Calculated results with some random noise added

[approximate HSE] θ-Al2O3 [C2/m, no. 12], H_i-Hf_Al: association energy (> 0 is attractive) for (Hf_Al-H_i)[2-] formed from Hf_Al[1-] + H_i[1-] = 0.36 eV
[approximate HSE] C [Fd-3m, no. 227], P_C-Ge_C: association energy (> 0 is attractive) for neutral pair from neutral constituents = -1.55 eV